We used a machine-learned model to estimate what the named method would give for every value below; these are not calculations or measurements. Some random noise has been added.

Going by surrogate HSE06, the interstitial trapping energy (energy before capture minus energy after, neutral charge states throughout) for a complex of one vacancy and one B on adjoining lattice sites in silicon with the F interstitial attached should be 3.09 eV.
The segregation energy (energy change on moving the dopant from inside the semiconductor to its most stable interface site) for a single Sb atom replacing Ge at the Ge(001) face beneath a layer of ZrSi (remark: an idealized interface), according to surrogate r2SCAN, is -1.0 eV.
According to surrogate HSE06, the neutral binding energy (referenced to the two isolated neutral defects, positive if pairing is favoured) for the 1NN complex of Pd at a site normally held by Ge with a single C atom replacing Ge in SiGe equals 0.1 eV.
Note that the surrogate r2SCAN+rVV10 relaxed work of separation (cost per unit area of detaching the film, with the impurity on the more favourable face) for Cu(001) on pseudobrookite-type Ta3N5(110) with B at an areal density of 8.9 nm^-2 where the two meet (remark: this method failed its lab check) is about 1.7 J/m².
The short answer is that the surrogate r2SCAN dopant segregation energy (positive if the dopant prefers the semiconductor interior to every interface site) for an interface between HfGe (FeB type) and Si(110) containing an interstitial H atom (remark: an idealized interface) is about -1.0 eV.
The surrogate HSE06 pair dissociation energy (energy needed to split the neutral pair into isolated neutral defects) for cubic BN containing Al at an interstitial site and one Sn atom in place of a host B atom as nearest neighbours is 0.25 eV.
Note that the surrogate r2SCAN relaxed film-substrate work of separation for the interface between In(101) and YAlO3(100) (orthorhombic perovskite structure) containing F at a coverage of 1.27 ML (remark: not checked against measurements) is about 1.6 J/m².
For an extra C atom between lattice sites at the ScCo (relaxed from COD 1523971)/SiGe(001) interface (remark: an idealized interface), the minimum segregation energy (interface minus semiconductor interior, at the most favourable site) expected from surrogate r2SCAN is about -2.8 eV.
